Ag5SbS4(010) (Cmc21)/CuGaS2(110) (I-42d) junction / ML-r2SCAN+rVV10 (remark: this method failed a lab check) / work per unit area to separate the interface into two free surfaces: 0.55 J/m2
Fm-3m MgO(100) on Pbcn MgTe2O5(010) / ML-r2SCAN+rVV10 (remark: this method failed a lab check) / work per unit area to separate the interface into two free surfaces: 0.65 J/m2
Cu2SiS3(010) (Cc)/HfSiO4(100) (I41/amd) junction / ML-r2SCAN+rVV10 (remark: this method failed a lab check) / work per unit area to separate the interface into two free surfaces: 0.89 J/m2
Re(0001) (P63/mmc)/HfZrO4(001) (P-1) [baddeleyite (001)] junction / ML-r2SCAN+rVV10 (remark: this method failed a lab check) / work per unit area to separate the interface into two free surfaces: 1.94 J/m2
Na(100) (Im-3m)/Cu2CdSnS4(001) (I-42m) junction / ML-r2SCAN+rVV10 (remark: this method failed a lab check) / work per unit area to separate the interface into two free surfaces: 1.43 J/m2
P4132 Mo3Al2C(100) on Pm-3m YPd3(100) / ML-r2SCAN+rVV10 (remark: this method failed a lab check) / work per unit area to separate the interface into two free surfaces: 4.01 J/m2
Fm-3m PbS(100) on P21/m ZrTe3(001) / ML-r2SCAN+rVV10 (remark: this method failed a lab check) / work per unit area to separate the interface into two free surfaces: 0.36 J/m2
P21/m ZrTe3(001) on P-3m1 MgBe2N2(0001) / ML-r2SCAN+rVV10 (remark: this method failed a lab check) / work per unit area to separate the interface into two free surfaces: 0.40 J/m2
Li(110) (Im-3m)/Cr(111) (Im-3m) junction / ML-r2SCAN+rVV10 (remark: this method failed a lab check) / work per unit area to separate the interface into two free surfaces: 2.15 J/m2
Al(111) (Fm-3m)/ZrTe(10-11) (P-6m2) junction, coincidence cell 2 / ML-r2SCAN+rVV10 (remark: this method failed a lab check) / work per unit area to separate the interface into two free surfaces: 2.04 J/m2
LiI(110) (Fm-3m)/Ag2SO4(011) (Fddd) junction, coincidence cell 2 / ML-r2SCAN+rVV10 (remark: this method failed a lab check) / work per unit area to separate the interface into two free surfaces: 0.78 J/m2
GaS(0001) (P63/mmc)/Ni2In3(0001) (P-3m1) junction / ML-r2SCAN+rVV10 (remark: this method failed a lab check) / work per unit area to separate the interface into two free surfaces: 0.39 J/m2